* Cmce Ga(001) on P-3m1 La2O2S(0001): ML-r2SCAN+rVV10 interface dipole 1.48 eV
* film of bismuth oxychloride (001) on indium phosphide (110), lattice match 2: ML-r2SCAN+rVV10 interface dipole -0.09 eV
* film of platinum silicide (101) on lead sulfide (100): ML-r2SCAN+rVV10 interface dipole 1.17 eV
* film of A15 tungsten(100) on praseodymium oxysulfide (0001): ML-r2SCAN+rVV10 interface dipole 2.28 eV
* film of cesium oxide (0001) on zinc aluminate (100), lattice match 2: ML-r2SCAN+rVV10 interface dipole -2.69 eV
* film of LaPd3(100) on calcium sulfide (100): ML-r2SCAN+rVV10 interface dipole 1.56 eV
* film of cubic hafnium oxide (111) on cubic cadmium selenide (110): ML-r2SCAN+rVV10 interface dipole -0.24 eV
* film of bismuth telluride (0001) on Sr2ZnN2(110): ML-r2SCAN+rVV10 interface dipole 1.16 eV